Surrogate-model predictions

| compound | space group | system | theory | remark | result |
|---|---|---|---|---|---|
| silicon | - | first-neighbour pair formed by P at a site normally held by Si and an extra Na atom between lattice sites | ML-estimated HSE06 | - | neutral binding energy 0.07 eV |
| zinc-blende GaAs | - | P_Ga-Si_As pair | ML-HSE06 | shallow levels aren't counted | transition level above valence band (+1/-1) 1.19 eV |
| 4H-SiC | - | complex of substitutional Sb on the Si site and Ni on the C sublattice at nearest-neighbour separation | surrogate HSE06 | shallow levels aren't counted | +3/+2 thermodynamic level (from VBM) 0.05 eV |
| rhombohedral LaAlO3 | - | Si in place of one O atom paired with a W_La substitution | surrogate HSE06 | - | binding energy of the neutral pair 2.69 eV |
| zinc-blende AlAs | - | Be substituting for Al next to Fe at an interstitial site | ML-HSE06 | shallow levels aren't counted | thermodynamic +1/0 level above the valence band 0.6 eV |
| low quartz (SiO2) | - | Al atom occupying a Si site next to Se in place of one O atom | ML-predicted HSE06 | shallow levels aren't counted | energy of the 0/-1 transition below the conduction band bottom 4.55 eV |
| BAs | F-43m | interstitial Au, q = +1, zinc-blende | surrogate r2SCAN | - | activation energy for migration 1.17 eV |
| hafnon, HfSiO4 | - | Zn on Si's site next to a vacancy of Si | ML-estimated HSE06 | - | neutral binding energy 1.34 eV |